Estimates, from a fitted model

Columns: ML-estimated polycrystalline bulk modulus [GPa]; ML-estimated heat conductivity [W/(m K)]; ML-estimated θ_D [kelvin]
Bi4Nb2Se11, 36.2 1.0 170
Co3Sb2, 130 11 320
Co4Al8Pr, 119 18 510
Mg0.45Mn0.55O (Fm-3m), 159 8 650
TiC0.2275F0.6825, 142 6.5 540
cubic scandium bismuthide (Fm-3m, cubic), 60 23 220
KCeO2, 76 3.0 360
Mg2CdCsF7, 60 1.7 350
SnZr, 105 14 290
CsAsO3N, 20.3 1.3 200
RhNiMn3O6, 164 3.7 440
Bi0.1In1.9Te3, 24.4 0.72 160
Au3InO6, 130 7.2 290
CoMgSn3MnO9, 168 4.4 480
orthorhombic chromium(II) oxide (Cmcm, orthorhombic), 143 13 500
Lu5Si4, 94 6.5 310